Estimates, from a fitted model

ML-estimated formation enthalpy [eV/atom]:
MnAs4O11 | -1.5
CeSi2O6 | -3.3
Ce5Si3 | -0.72
monoclinic Ba5P8 (space group No. 12) | -1.0
Na2CaAlGeF11 | -3.4
Ce2.4Sr0.6N1.098 | -0.9
Cs2V | 0.21
CaH4I2O2 | -1.3